a-SiO2 with a SnSc metal gate by ML-DFT-r2SCAN (remark: a learned potential made the glass) -> unrelaxed work of separation 1.07 J/m²
a-ZrO2 with a RuTi metal gate by ML-DFT-r2SCAN (remark: a learned potential made the glass) -> unrelaxed work of separation 3.49 J/m²
a-HfSiO4 with a crystalline TaWN2 metal gate, with 2 interfacial O atoms per nm² by ML-DFT-r2SCAN (remark: a learned potential made the glass) -> unrelaxed work of separation 1.02 J/m²
a-SiO2 with a NbTi metal gate by ML-DFT-r2SCAN (remark: a learned potential made the glass) -> unrelaxed work of separation 3.03 J/m²